A fitted model's guesses for possibly hypothetical materials (not first-principles results).

Compound & Symmetry & Case & Method & Work function [eV] \\
\hline
Rb$_6$Ag$_3$O$_2$ & P321 & (01-11) face & ML-r2SCAN+rVV10 & 2.0 \\
ZnFe$_4$ & Fmmm & (001) face & ML-r²SCAN & 4.4 \\
Li2LaCu9 & R-3m & (01-18) surface & ML-r²SCAN & 3.6 \\
Ba$_2$As & P-3m1 & (0001) face & ML-r2SCAN+rVV10 & 2.8 \\